Machine-learning estimates, not calculations

ML-estimated DFT-HSE06 run on monoclinic hafnium oxide (P2_1/c, monoclinic), pair made of Be substituting for Hf and C substituting for O (remark: shallow levels aren't counted) finished: (0/-4) defect level above the top of the valence band = 4 eV